Approximate values: calculated results with some random noise added.

Density functional theory with approximate r²SCAN puts the lowest energy found relative to the nearest pair (charge 0, 5.45 Å apart) for a complex of a substitutional C impurity and a monovacancy in diamond cubic silicon (Fd-3m) at 0.53 eV.
The short answer is that the approximate HSE metastable transition level below conduction band (+4/+3) for a complex of S on the O site and a missing Ga atom in beta-gallium oxide (C2/m) (remark: S_O–v_Ga(+3) can rearrange into a lower defect; S_O–v_Ga can rearrange into a lower defect) is about 3.1 eV.
As for N on the O site in c-indium oxide, the transition level below conduction band (+3/+2) with approximate HSE comes out at 1.4 eV.
In the approximate r²SCAN (Ansatz, on VASP's structure, cells: 2) description of a-Ti0.50Si0.50/Si (contact sample 14, dopant: As_Si, plane 5, site 4, NN: 4 Si), the shift of the electron barrier is -0.74 eV.
If approximate r²SCAN+rVV10 with HSE06 band edges is used for orthorhombic BiF3(101) with a tetragonal BaMoO4(112) overlayer, the resulting valence offset (film less substrate) is about 0.53 eV.
Approximate HSE | a complex of Li on the Ga site and Zn on the Ga site in monoclinic gallium oxide (remark: the host may rearrange around Li_Ga–Zn_Ga(+1)) | transition level below conduction band (+1/0) | 3.18 eV
The value we adopt for the approximate HSE metastable transition level below conduction band (+2/+1) of Ge on Al's site next to O on N's site in wurtzite AlN (P63mc) is 2.87 eV.
Here the segregation energy (from the interior of Si0.5Ge0.5) for Se_Ge or Se_Si at the Si0.5Ge0.5/Si(110) interface (1.19×10¹⁴ per cm²) (remark: the alloy is an ordered stand-in) is given by approximate r²SCAN as -0.06 eV.
This section concerns F on O's site next to P on Si's site in HfSiO4 (I41/amd), whose metastable transition level below conduction band (+2/+1) in approximate HSE is about 2.4 eV.
Entry for H_i at the In0.25Ga0.75As/GaAs(001) heterointerface (1.56×10¹⁴ per cm²): approximate r²SCAN partition energy (inside In0.25Ga0.75As less inside GaAs) = -0.2 eV.
Question: For P for Ge in plane 3 (site 4, with 3 Ge and 1 Si as neighbours) at a contact of amorphous Ti0.50(Si,Ge)0.50 on Si0.5Ge0.5, sample 4, what is the segregation energy from the bulk in approximate r²SCAN (VASP, relaxed)? Answer: about -0.20 eV.
According to approximate HSE, the segregation energy (from the interior of GaAs) for the Zn-on-Al or Zn-on-Ga substitutional defect at the interface of Al0.25Ga0.75As on (001) GaAs (1.56×10¹⁴ per cm²) equals about -0.06 eV.
